Estimated by a model fitted to DFT

Ni (100) [Fm3̄m]/LuIr₂ (110) [Fd3̄m] | ML-estimated r2SCAN+rVV10 | interface separation energy: 4.05 J/m2
Pb (111) [Fm3̄m]/WSi₂ (110) [I4/mmm] | ML-estimated r2SCAN+rVV10 | interface separation energy: 1.65 J/m2
TmAu (111) [Pm3̄m]/MnTe (101̄2) [P6₃/mmc] | ML-estimated r2SCAN+rVV10 (remark: this method failed a lab check: work of separation) | interface separation energy: 1.62 J/m2
Ti₂AlN (0001) [P6₃/mmc]/YNi₂ (100) [Fd3̄m] | ML-estimated r2SCAN+rVV10 | interface separation energy: 4.13 J/m2
P42/m PdS(101) on F-43m DyNiSb(110) | ML-estimated r2SCAN+rVV10 | interface separation energy: 2.27 J/m2
Sn (100) [I4₁/amd]/Na₂S₅ (110) [Pnma] | ML-estimated r2SCAN+rVV10 (remark: this method failed a lab check: work of separation) | interface separation energy: 0.4 J/m2
Cu₁₅Si₄ (100) [I4̄3d]/TaAs (001) [I4₁md] | ML-estimated r2SCAN+rVV10 | interface separation energy: 4 J/m2
P6222 NbGe2(10-10) on P63/mmc Tl(10-11) | ML-estimated r2SCAN+rVV10 | interface separation energy: 1.43 J/m2
TiSi₂ (010) [Fddd]/W (110) [Im3̄m] | ML-estimated r2SCAN+rVV10 | interface separation energy: 4.2 J/m2
PtSn (101̄0) [P6₃/mmc]/Ca (110) [Fm3̄m] | ML-estimated r2SCAN+rVV10 | interface separation energy: 2.81 J/m2
WSi₂ (101) [I4/mmm]/PtGe₂ (101) [Pnnm] | ML-estimated r2SCAN+rVV10 | interface separation energy: 2.67 J/m2
TiSb₂ (101) [I4/mcm]/SrZnO₂ (101) [Pnma] | ML-estimated r2SCAN+rVV10 (remark: this method failed a lab check: work of separation) | interface separation energy: 1.07 J/m2